These calculated values have been blurred a little, so none is exact

approximate HSE06 predicts that a nearest-neighbor pair of the Y vacancy and Si at an Y site in cubic Y2O3 (remark: Si_Y–v_Y(+2) can rearrange into a lower defect; the host may rearrange around Si_Y–v_Y(+2); a lower state of Si_Y–v_Y(+2) may be missing; the host may rearrange around v_Y(+2); a lower state of v_Y(+2) may be missing) has a binding energy when E_F lies at the host's own trapped hole's level of 0.14 eV.
approximate HSE06 predicts that the first-neighbour pair formed by a single Ta atom replacing W and one N atom in place of a host S atom in bulk 2H-WS2 has a binding energy of the -2 complex of -0.59 eV.
approximate HSE06 gives N on O's site next to interstitial H in hexagonal La2O3 (remark: the host may rearrange around N_O–H_i(+2); the host may rearrange around N_O(+1)) a binding energy of the complex formed via N_O(+1) + H_i(+1) → N_O–H_i(+2) of 0.41 eV.
approximate HSE06 gives a complex of a C_Ga substitution and a H interstitial in wurtzite GaN an association energy for C_Ga(+1) + H_i(+1) → C_Ga–H_i(+2) of 1.85 eV.
approximate HSE06 gives C on O's site next to Mg on Al's site in alpha-Al2O3 [R-3c] (remark: C_O–Mg_Al(+5) may not be converged; C_O(+6) may not be converged) a pair binding energy at total charge +5 of 3.37 eV.
approximate HSE06 predicts that the nearest-neighbour pair of Ba occupying one Hf site and Nb occupying one Hf site in monoclinic HfO2 (remark: the host may rearrange around Ba_Hf(0)) has a neutral binding energy of 2.43 eV.
approximate HSE06 predicts that In on Si's site next to a vacancy of Si in c-Si has a stabilization energy of the pair in In_Si(-1) + v_Si(0) → In_Si–v_Si(-1) of 1.87 eV.
approximate HSE06 predicts that Nb substituting for Ti in the first coordination shell of the Mg_Ti substitutional defect in anatase TiO2 has an energy lowering upon pairing, Mg_Ti(-2) + Nb_Ti(+1) → Mg_Ti–Nb_Ti(-1) of 0.51 eV.
approximate HSE06 predicts that Nb on Ti's site next to Sc on Ti's site in tetragonal SrTiO3 (remark: sensitive to the host's soft mode; the perfect host can distort, which the reference lacks) has a binding energy for E_F pinned at the host's own trapped hole's level of 0.12 eV.
approximate HSE06 predicts that O replacing a C atom paired with a P atom occupying a C site in diamond has a pair binding energy (O_C(+1) + P_C(+1) → O_C–P_C(+2)) of -0.09 eV.
approximate HSE06 gives the Al_Zr-V_O pair in Hf0.5Zr0.5O2 in hafnia's polar orthorhombic form, with Hf and Zr in alternate (001) planes a binding energy (positive if they attract) (Al_Zr(-1) + v_O(+1) → Al_Zr–v_O(0)) of 0.96 eV.
approximate HSE06 gives Al on Zr's site next to interstitial H in monoclinic ZrO2 a binding energy (positive if they attract) (Al_Zr(-1) + H_i(+1) → Al_Zr–H_i(0)) of 1.08 eV.
approximate HSE06 predicts that tin replacing an indium atom beside magnesium in place of one zinc atom in InGaZnO4 [P2/m] (an ordered alloy) has a binding energy for Mg_Zn(0) + Sn_In(+1) → Mg_Zn–Sn_In(+1) of -0.16 eV.
approximate HSE06 predicts that the first-neighbour pair formed by the Ti-on-Si substitution and O on the C sublattice in 4H-SiC has a fixed-charge binding energy for O_C(+1) + Ti_Si(0) → O_C–Ti_Si(+1) of 1.46 eV.
approximate HSE06 predicts that the Sn-on-In substitution adjacent to W substituting for In in bixbyite In2O3 has a pair binding energy (Sn_In(+1) + W_In(+3) → Sn_In–W_In(+4)) of -0.9 eV.
approximate HSE06 gives a single Ga vacancy in the first coordination shell of Si substituting for Ga in beta-Ga2O3 (remark: Si_Ga–v_Ga can rearrange into a lower defect; v_Ga can rearrange into a lower defect) a fixed-charge binding energy for Si_Ga(+1) + v_Ga(-3) → Si_Ga–v_Ga(-2) of 1.44 eV.